Formula; Symmetry; Case; Functional; Result
LuRhGe2; Pnma; (001) surface; ML-DFT-r2SCAN; adsorption energy of O by r2SCAN -1.26 eV
cubic EuMgH₃(110) surface; Pm3̄m, #221; -; ML-DFT-r2SCAN; adsorption energy of H by r2SCAN -0.40 eV
2H epsilon-GaSe(0001) surface; -; -; ML-RPBE; adsorption energy of N by RPBE 2.94 eV
monoclinic Ta₄WSb₃As(511̄) surface; Cm, #8; -; ML-DFT-r2SCAN; adsorption energy of H by r2SCAN -0.94 eV